To the reader: each result here is what a machine-learned model estimates the named functional would give, not a calculation or measurement. Some random noise has been added.

Property: segregation energy (best interface site versus semiconductor bulk, negative values favour pile-up); system: the Bi_Si substitutional defect at the plane of contact between Cr3Ga (relaxed from COD 1524415) and Si(001) (remark: an idealized interface); estimated r²SCAN value: -1.4 eV.
For the Ni interstitial at the interface between Pt and Si(001) (remark: an idealized interface), the best-site segregation energy expected from estimated r²SCAN is -1.7 eV.
In the estimated r²SCAN description of the Fe interstitial at the NbSi2 (CrSi2 type)/SiGe(001) interface (remark: an idealized interface), the segregation energy per atom (most stable interface position minus a position inside the semiconductor) is -4.30 eV.
[estimated r²SCAN] The dopant segregation energy (positive if the dopant prefers the semiconductor interior to every interface site) for interstitial Ru at the boundary between Ge(111) and a film of TaGe2 (remark: an idealized interface) is -3.02 eV.
We consider substitutional Se on the Si site at the Si(001) face beneath a layer of Hf0.6Mg0.4O1.6 (remark: an idealized interface; a learned potential made the glass), for which the estimated r²SCAN interfacial dopant segregation energy is about -1.0 eV.
The value we adopt for the estimated r²SCAN segregation energy (negative when the best interface site is more stable than a site inside the semiconductor) of B occupying one Si site located at the Si(001)/Pb (fcc) boundary (remark: an idealized interface) is -0.07 eV.
The estimated r²SCAN data give the segregation energy (final minus initial energy as the dopant leaves the semiconductor interior for the best interface site) for an interface between VRh and Si(001) containing the Al_Si substitutional defect (remark: an idealized interface) as about -1.5 eV.
The short answer is that the estimated r²SCAN minimum segregation energy (interface minus semiconductor interior, at the most favourable site) for an extra Zn atom between lattice sites at the boundary between SiGe(001) and a film of Hf (remark: an idealized interface) is -2.18 eV.
With estimated r²SCAN, the segregation energy (final minus initial energy as the dopant leaves the semiconductor interior for the best interface site) for Te at a site normally held by Si at the interface of SiGe(110) with an overlayer of Nb3Rh (relaxed from COD 1538197) (remark: an idealized interface) is -2.82 eV.
This section concerns the VIr/Si(111) heterointerface hosting the F_i defect (remark: an idealized interface), whose interface segregation energy (lowest-energy interface site minus semiconductor bulk site) in estimated r²SCAN is -1.9 eV.
For the Mn interstitial at the LaGe/SiGe(001) interface (remark: an idealized interface), the estimated r²SCAN minimum segregation energy (interface minus semiconductor interior, at the most favourable site) is -1.6 eV.
The estimated r²SCAN bulk-to-interface segregation energy for Zr0.6Tm0.4O1.54N0.17 on Si(001) with interstitial F at the interface (remark: an idealized interface; a learned potential made the glass) is -3.68 eV.
The interface segregation energy (referenced to the dopant inside the semiconductor, negative if the best interface site attracts it) for interstitial H in the interfacial region of W (bcc)/Ge(111) (remark: an idealized interface), according to estimated r²SCAN, is -1.1 eV.
For the Hf_i defect at the interface of Si(111) with an overlayer of PtSn (remark: an idealized interface), the interfacial segregation energy (energy at the preferred interface site, taking the semiconductor interior as zero) expected from estimated r²SCAN is -2.7 eV.
The estimated r²SCAN functional places the segregation energy (energy change on moving the dopant from inside the semiconductor to its most stable interface site) for the Nb interstitial at the interface of Si(001) with an overlayer of Eu (remark: an idealized interface) at -4.0 eV.
Checked the estimated r²SCAN bulk-to-interface segregation energy for a single H interstitial in the interfacial region of Er/Si(110) (remark: an idealized interface) and got about -2.6 eV.
